# Properties predicted by machine learning

Compound  Space group  System  Method  ΔEf [eV]
trigonal OsRe3O  #164  neutral vacancy on the oxygen sublattice (V_O), O-rich  ML-r²SCAN  3.38